- Ag<sub>2</sub>Br<sub>4</sub>Cu (space group C2/m): ML-r²SCAN+rVV10 shifted to the HSE06 gap lowest photon energy with direct absorption coefficient α<sub>dir</sub> ≥ 1 μm⁻¹ 1.79 eV
- Ca<sub>3</sub>GaN<sub>3</sub> (space group Pnma): ML-HSEsol net magnetization 0.000 μB per atom
- Al<sub>3</sub>CuPd (space group P3m1): ML-r²SCAN color coordinate L* 76.2
- C<sub>3</sub>CrMn<sub>4</sub> (space group Fddd): ML-r²SCAN luminous transmittance T<sub>lum</sub> for a 10 nm thin film 21.2 %
- P<sub>5</sub>Te<sub>4</sub>Y<sub>8</sub>Zr<sub>2</sub> (space group Cmmm): ML-r²SCAN+rVV10 dip reflectivity R<sub>dip</sub> 28.1 %
- Al<sub>6</sub>Au<sub>6</sub>BaBi<sub>2</sub>Ga<sub>3</sub> (space group C2/m): ML-r²SCAN cohesion energy calculated with SO coupling 3.53 eV atom⁻¹
- InNb<sub>2</sub>Pt<sub>9</sub> (space group P-1): ML-r²SCAN C11 360 GPa
- Al<sub>5</sub>La<sub>3</sub>Te<sub>15</sub>Y<sub>2</sub> (space group P-31m), 300 K: ML-r²SCAN+rVV10 lattice thermal conductivity κ<sub>L</sub> 1.27 W m-1 K-1
- Ba<sub>3</sub>N<sub>2</sub>Ta (space group Pmm2): ML-r²SCAN reflectivity (450 nm) 26.0 %
- Rb2CoPdCl6 (space group I4/mmm): ML-r²SCAN + SOC spin-splitting parameter α of the conduction band 0.0000 eV Å
- Zr2VRh (space group P4/mmm): ML-r²SCAN cohesive energy E<sub>c</sub> 5.82 eV atom⁻¹
- SbZn<sub>2</sub> (space group Cmcm): ML-r²SCAN luminous transmittance T<sub>lum</sub> for a 10 nm thin film 10.8 %